crystal  method  remark  result
Fm-3m PbTe(111) on P63/m LaBr3(10-10)  ML-r2SCAN+rVV10 with HSE06 band edges  -  barrier height for holes going from PbTe to LaBr3 3.13 eV
Fm-3m KF(100) on I41/a HfGeO4(112), fit 4  ML-r2SCAN+rVV10 with HSE06 band edges  -  barrier height for holes going from KF to HfGeO4 -1.64 eV
P-4m2 HgCdTe2(112) [zincblende (110)] on P-4m2 AlInP2(001) [zincblende (100)]  ML-r2SCAN+rVV10 with HSE06 band edges  -  barrier height for holes going from HgCdTe2 to AlInP2 0.28 eV
Li3As(0001) [P6_3/mmc] covered by BaSiO3(001) [P2_12_12_1]  ML-r2SCAN+rVV10 with HSE06 band edges  -  barrier height for holes going from BaSiO3 to Li3As -4.00 eV
AlInN2(100) [Pmc2_1] [wurtzite (11-20)] covered by NiFe2O4(100) [Imma] [spinel (110)]  ML-r2SCAN+rVV10 with HSE06 band edges  -  barrier height for holes going from NiFe2O4 to AlInN2 0.15 eV
Cu3TaTe4(100) [P-43m] covered by As2Te3(100) [C2/m]  ML-r2SCAN+rVV10 with HSE06 band edges  -  barrier height for holes going from As2Te3 to Cu3TaTe4 -0.10 eV
Sr3SiO5(110) [P4/ncc] covered by CuI(110) [F-43m]  ML-r2SCAN+rVV10 with HSE06 band edges  -  barrier height for holes going from CuI to Sr3SiO5 0.71 eV
KSmS2(10-14) [R-3m] covered by CaMg2Bi2(0001) [P-3m1]  ML-r2SCAN+rVV10 with HSE06 band edges  4f levels left out  barrier height for holes going from CaMg2Bi2 to KSmS2 2.86 eV
R-3m SrCN2(11-20) on I-42d CuInSe2(110)  ML-r2SCAN+rVV10 with HSE06 band edges  -  barrier height for holes going from SrCN2 to CuInSe2 -1.66 eV
Ga2O3(100) [C2/m] covered by NaF(100) [Fm-3m]  ML-r2SCAN+rVV10 with HSE06 band edges  -  barrier height for holes going from NaF to Ga2O3 -1.95 eV
I4/mmm Li2CN2(101) on Pnma SrGd2O4(100), fit 2  ML-r2SCAN+rVV10 with HSE06 band edges  4f levels left out  barrier height for holes going from Li2CN2 to SrGd2O4 0.31 eV
K2Se(111) [Fm-3m] covered by LiBr(100) [Fm-3m]  ML-r2SCAN+rVV10 with HSE06 band edges  -  barrier height for holes going from LiBr to K2Se -2.90 eV